Ge/AlGaAs (Al content 18.75%) interface on a (001) In0.375Al0.625As substrate
functional: ML-HSE06+SOC
remark: this method failed a lab check
hole barrier from the first layer into the second: 0.64 eV

Al0.25Ga0.75Sb/In0.125Al0.625Ga0.25P on GaAs(110)
functional: ML-HSE06+SOC
remark: this method failed a lab check
hole barrier from the first layer into the second: 1.77 eV

In0.0625Al0.875Ga0.0625As/InAlP (In content 87.5%) interface on a (110) In0.9375Ga0.0625As substrate
functional: ML-HSE06+SOC
remark: this method failed a lab check
hole barrier from the first layer into the second: 0.15 eV

Hg0.6875Zn0.3125S0.6875Te0.3125/Al0.9375Ga0.0625As0.5625Sb0.4375 interface on a (001) Al0.5625Ga0.4375Sb substrate
functional: ML-HSE06+SOC
remark: this method failed a lab check
hole barrier from the first layer into the second: -0.24 eV

In0.0625Al0.875Ga0.0625N/In0.1875Al0.5625Ga0.25N interface on a (0001) GaN substrate
functional: ML-HSE06+SOC
remark: this method failed a lab check
hole barrier from the first layer into the second: -0.34 eV

In0.8125Ga0.1875As0.6875Sb0.3125/AlAsSb (Sb content 68.75%) interface on a (110) GaSb substrate
functional: ML-HSE06+SOC
remark: this method failed a lab check
hole barrier from the first layer into the second: 0.20 eV

GaAs/SiGe (Ge content 84.375%) interface on a (001) GaAs substrate
functional: ML-HSE06+SOC
remark: this method failed a lab check
hole barrier from the first layer into the second: -0.45 eV

In0.5Ga0.5Sb/Al0.375Ga0.625Sb on GaSb(110)
functional: ML-HSE06+SOC
remark: this method failed a lab check
hole barrier from the first layer into the second: 0.35 eV

In0.25Ga0.75As0.0625Sb0.9375/InAs interface on a (001) InAs0.75P0.25 substrate
functional: ML-HSE06+SOC
remark: this method failed a lab check
hole barrier from the first layer into the second: 0.70 eV

In0.375Al0.0625Ga0.5625P/AlGaAs (Al content 62.5%) interface on a (001) AlAs substrate
functional: ML-HSE06+SOC
remark: this method failed a lab check
hole barrier from the first layer into the second: -0.11 eV

GaAs/Al0.125Ga0.875As0.75Sb0.25 interface on a (110) Ge substrate
functional: ML-HSE06+SOC
remark: this method failed a lab check
hole barrier from the first layer into the second: -0.34 eV

ZnMgTe (Zn content 31.25%)/MgSe interface on a (110) InP substrate
functional: ML-HSE06+SOC
remark: this method failed a lab check
hole barrier from the first layer into the second: 1.65 eV